compound & symmetry & system & method & remark & result \\
\hline
Sc$_{2}$Zn & I4/mcm, no. 140 & - & ML-r²SCAN, quasi-harmonic to first order & - & mean linear thermal expansion coefficient at 300 K from r2SCAN 13 10⁻⁶/K \\
RaBNbO$_{5}$ & P3$_{2}$21, no. 154 & - & ML-HSE06 & - & formation energy per atom -2.8 eV/atom \\
Ca3PtAg2 & Cmmm & neutral Pt vacancy, Pt-rich & ML-r²SCAN & - & E$_{form}$ 2.1 eV \\
SrSeO4 & F222 & - & ML-r²SCAN & - & static dielectric constant 7 \\
Na$_{3}$NiOs$_{2}$O$_{9}$ & P$\bar{3}$m1, no. 164 & - & ML-r²SCAN+U & - & compression modulus 147 GPa \\
Be7HgPd14BrCl42F5 & P-1 & - & ML-r²SCAN & - & estimated band gap E$_{g}$ 1.0 eV \\
SrY$_{4}$Ge$_{3}$ & P4/mmm, no. 123 & (102) surface & ML-RPBE & - & OH adsorption energy (RPBE) -2.5 eV \\
Ca2MnZrO6 & P-1 & - & ML-r²SCAN+U and HSE06 & - & static dielectric constant 28 \\
Ca$_{2}$Y$_{2}$O$_{5}$ & Ima2, no. 46 & - & ML-r²SCAN & - & CBM effective mass 0.6 mₑ \\
In0.25Al0.5625Ga0.1875As0.3125Sb0.6875/In0.375Ga0.625P on GaSb(001) & - & - & ML-HSE06 with spin–orbit coupling & this method failed a lab check & hole barrier from the first layer into the second layer 0.2 eV \\
Rb$_{2}$Ag$_{4}$B$_{2}$S$_{3}$O$_{3}$ & P$\bar{1}$, no. 2 & - & ML-r²SCAN & without LO-TO splitting & top zone-centre optical mode 1423 1/cm \\
hexagonal MoS$_{2}$(0001)/La$_{2}$Hf$_{2}$O$_{7}$(110) junction & - & - & ML-r²SCAN+rVV10 & this method failed a lab check & work of interfacial separation 0.3 J m-2 \\
melt-quenched amorphous Ge$_{23}$Te$_{45}$Se$_{32}$ (at.%) & - & - & an ML model of a learned potential & - & volumetric mass density 4.8 g/cm3 \\
AuPd$_{2}$ & Pnma, no. 62 & - & ML-r²SCAN+rVV10 & - & compression modulus 185 GPa \\
infinite-layer LaO$_{2}$Pd & - & - & ML-r²SCAN & - & electron-phonon resistivity at 300 K 21 uOhm cm \\
IrSi(101)/Sr$_{2}$Ta$_{2}$O$_{7}$(010) junction, fit 2 & - & - & ML-r²SCAN+rVV10 & this method failed a lab check & work of interfacial separation 0.9 J m-2 \\
junction between GaAs and In$_{0.25}$Al$_{0.75}$P, (001) orientation, at the in-plane lattice constant of InP & - & - & ML-HSE06 with spin–orbit coupling & this method failed a lab check & hole barrier from the first layer into the second layer 0.7 eV \\
HfTa2O7 & C2/m & (20-1) surface & ML-r²SCAN & - & ionization potential (IP) 7.6 eV \\
melt-quenched amorphous (GeO$_{2}$)$_{0.73}$(ZrO$_{2}$)$_{0.27}$ & - & - & ML-r²SCAN+rVV10 & a learned potential made the glass & volumetric mass density 4.2 g/cm3 \\
Lu$_{3}$Nb$_{3}$N$_{7}$ & C2/m, no. 12 & - & ML-r²SCAN & - & formation energy per atom -1.6 eV/atom \\
ordered Ca$_{0.25}$Sr$_{0.75}$ZrO$_{3}$ & R32, no. 155 & neutral vacancy on the Zr sublattice, Zr-rich conditions & ML-r²SCAN & - & E$_{form}$ 15.8 eV \\
TlI$_{3}$ & P6$_{3}$/mmc, no. 194 & - & ML-r²SCAN+rVV10 & - & estimated band gap E$_{g}$ 1.0 eV \\
AuAg & P6$_{3}$/mmc, no. 194 & (10$\bar{1}$1) surface & ML-r²SCAN & - & surface formation energy 1.0 J m-2 \\
SnO$_{2}$(100) with an InP(111)B overlayer & - & - & ML-r²SCAN+rVV10 with HSE06 band edges & - & hole barrier from the film into the substrate 2.8 eV \\
InSb(100)/zinc-blende BN(100) junction & - & - & ML-r²SCAN+rVV10 & this method failed a lab check & work of interfacial separation 1.3 J m-2 \\
BaSrCu$_{2}$S$_{3}$ & C2, no. 5 & (010) surface & ML-r²SCAN+rVV10 & - & ionization potential (IP) 3.7 eV \\
K$_{6}$Si$_{2}$O$_{7}$ & P2$_{1}$/c, no. 14 & (001) surface, from the bulk band edges & ML-r²SCAN & - & ionization potential (IP) 3.5 eV \\
junction between SrHfO$_{3}$ and KNbO$_{3}$, (001) orientation, at the in-plane lattice constant of BaTi$_{0.5}$Ge$_{0.5}$O$_{3}$ & - & - & an ML model of a dielectric-dependent hybrid with spin–orbit coupling & this method failed a lab check & electron barrier from the first layer into the second layer -3.0 eV \\
melt-quenched amorphous W$_{40}$Zn$_{39}$N$_{21}$ (at.%) & - & - & ML-r²SCAN & a learned potential made the glass & formation energy 0.2 eV/atom \\
Co(0001) on top of WC-terminated W$_{2}$C(110) & - & - & ML-r²SCAN+rVV10 & this method failed a lab check & work of separation (WoS) 4.3 J m-2 \\
Dy$_2$RaO$_4$(001) surface & Pnma & - & ML-r²SCAN & 4f levels left out & ionization potential (IP) 4.6 eV \\
Mg(H$_{2}$PO$_{4}$)$_{2}$·2H$_{2}$O & P2$_{1}$/c, no. 14 & - & ML-r²SCAN+rVV10 & - & CBM effective mass 0.5 mₑ \\